## SrLaAgZn (space group No. 216)
ML-DFT-PBEsol results
resistivity at 300 K: 44.9 μΩ cm

## Au4Ge (space group No. 87)
ML-DFT-r2SCAN results
resistivity at 300 K: 19.1 μΩ cm

## NaTi6Cu3Sn12Ge (space group No. 65)
ML-DFT-r2SCAN results
resistivity at 300 K: 45.2 μΩ cm

## Nb2AlPdRh4 (space group No. 129)
ML-DFT-r2SCAN results
resistivity at 300 K: 29.8 μΩ cm

## ordered Zr2As0.375P2.625Pd2 (space group No. 140)
ML-DFT-r2SCAN results
resistivity at 300 K: 80 μΩ cm

## Ti6CoP2 (space group No. 189)
ML-PBEsol + spin-orbit coupling results
resistivity at 300 K: 59 μΩ cm

## Sc5Al3 (space group No. 164)
ML-DFT-r2SCAN results
resistivity at 300 K: 89 μΩ cm

## Ho2Sc (space group No. 166)
ML-DFT-r2SCAN results
resistivity at 300 K: 78 μΩ cm

## Na2MgSi4 (space group No. 166)
ML-DFT-r2SCAN results
resistivity at 300 K: 41.1 μΩ cm

## Yb3As2Se (space group No. 71)
ML-DFT-r2SCAN results
resistivity at 300 K: 27.5 μΩ cm

## NiZnP2 (space group P-3m1)
ML-DFT-r2SCAN results
resistivity at 300 K: 19.8 μΩ cm

## Ni4ZnGa (space group C2/m)
ML-DFT-r2SCAN results
resistivity at 300 K: 7.5 μΩ cm

## Ni5PdSbTe2 (space group No. 107)
ML-DFT-PBEsol results
resistivity at 300 K: 20.9 μΩ cm

## SrNiBN (space group No. 129)
ML-DFT-r2SCAN results
resistivity at 300 K: 29.7 μΩ cm

## NiPdTe2 (space group No. 2)
ML-DFT-r2SCAN results
resistivity at 300 K: 36.3 μΩ cm

## Ti3S2 (space group R-3c)
ML-DFT-r2SCAN results
resistivity at 300 K: 95 μΩ cm

## ThScIn (space group No. 36)
ML-PBEsol + spin-orbit coupling results
resistivity at 300 K: 88 μΩ cm

## Sc3BN4 (space group No. 65)
ML-DFT-PBEsol results
resistivity at 300 K: 38.2 μΩ cm

## ScTi2GaN (space group No. 123)
ML-DFT-r2SCAN results
resistivity at 300 K: 48 μΩ cm

## Mn3Fe8Au5 (space group No. 221)
ML-DFT-PBEsol results
resistivity at 300 K: 13.6 μΩ cm

## LaAg2Mg (space group Fm-3m)
ML-DFT-r2SCAN results
resistivity at 300 K: 36.2 μΩ cm

## LaIn2Ga2 (space group No. 139)
ML-DFT-r2SCAN results
resistivity at 300 K: 30.6 μΩ cm

## TlSnP2Pd10 (space group No. 115)
ML-PBEsol + spin-orbit coupling results
resistivity at 300 K: 24.1 μΩ cm

## Hf8Te (space group No. 189)
ML-PBEsol + spin-orbit coupling results
resistivity at 300 K: 92 μΩ cm

## scandium arsenide (space group No. 194)
ML-PBEsol + spin-orbit coupling results
resistivity at 300 K: 25.8 μΩ cm

## Mg3In2Hg (space group P4/mmm)
ML-DFT-r2SCAN results
resistivity at 300 K: 7.2 μΩ cm

## SrCuAs2 (space group No. 129)
ML-DFT-r2SCAN results
resistivity at 300 K: 42.4 μΩ cm

## Cu3Sb2PbS2O (space group P-1)
ML-DFT-r2SCAN results
resistivity at 300 K: 91 μΩ cm

## Ac4AsSe3 (space group No. 221)
ML-DFT-r2SCAN results
resistivity at 300 K: 20.4 μΩ cm

## Na2LiNb2As4 (space group No. 225)
ML-DFT-r2SCAN results
resistivity at 300 K: 98 μΩ cm

## Hf4GaAlC2 (space group P-6m2)
ML-DFT-r2SCAN results
resistivity at 300 K: 16.8 μΩ cm

## Sr6InAg4Pd9 (space group No. 140)
ML-DFT-PBEsol results
resistivity at 300 K: 15.5 μΩ cm